Machine-learning estimates, not calculations

Within surrogate r²SCAN+rVV10, Fm-3m ScSe(100) on P42/nmc Zn3P2(001) (remark: this method failed a lab check: work of separation) is found to have a work of separation of 0.73 J/m².

a film of Nb (100) on NiF2 (100) was studied in surrogate r²SCAN+rVV10 (remark: this method failed a lab check: work of separation), where its work of separation equals 1.3 J/m².

a film of SrMg2Sb2 (10-11) on GeSb2Te4 (0001) was studied in surrogate r²SCAN+rVV10, where its work of separation equals 0.35 J/m².

P63/mmc Be(0001) on Pm-3m VTc(100) was studied in surrogate r²SCAN+rVV10, where its work of separation equals 4.42 J/m².

a film of HfRu (110) on AgScSe2 (10-14) was studied in surrogate r²SCAN+rVV10 (remark: this method failed a lab check: work of separation), where its work of separation equals 2.18 J/m².

Within surrogate r²SCAN+rVV10, a film of Mg2GeO4 (111) on FeAs2 (001) is found to have a work of separation of 1.86 J/m².

Within surrogate r²SCAN+rVV10, a film of ZrSi2 (001) on Ag (110) is found to have a work of separation of 1.98 J/m².

Within surrogate r²SCAN+rVV10, a film of Pb (100) on Pd7Se2 (10-1) is found to have a work of separation of 1.99 J/m².

Within surrogate r²SCAN+rVV10, P6/mmm YSi2(11-20) on P42/nmc HfO2(100) (remark: this method failed a lab check: work of separation) is found to have a work of separation of 1.33 J/m².

In(101) on B-ended ZrB2(0001) (aluminium diboride structure) was studied in surrogate r²SCAN+rVV10 (remark: this method has passed no lab check, and failed one on pairs that react), where its work of separation equals 2.45 J/m².

Within surrogate r²SCAN+rVV10, a film of Mo3Ga (111) on Pt6Si5 (001) is found to have a work of separation of 4.37 J/m².

Within surrogate r²SCAN+rVV10, Pnma ScAlO3(110) on Fm-3m MgS(100) is found to have a work of separation of 0.69 J/m².

a film of ScAl3 (111) on LiCoO2 (0001) was studied in surrogate r²SCAN+rVV10 (remark: this method failed a lab check: work of separation), where its work of separation equals 0.98 J/m².

a film of NiSb (10-11) on ThP (100) was studied in surrogate r²SCAN+rVV10, where its work of separation equals 2.19 J/m².

a film of Ti (10-10) on TaS2 (0001) was studied in surrogate r²SCAN+rVV10, where its work of separation equals 3.27 J/m².

Within surrogate r²SCAN+rVV10, a film of HfGe2 (010) on Y6WO12 (10-11) (remark: this method failed a lab check: work of separation) is found to have a work of separation of 1.55 J/m².